Estimates from a network trained on simulations for materials that may not exist (not calculations).

a-Si21Te16Se63 by ML-r2SCAN with HSE06's shift (remark: a learned potential made the glass; this method failed a lab check) -> predicted optical band gap (Tauc) 1.4 eV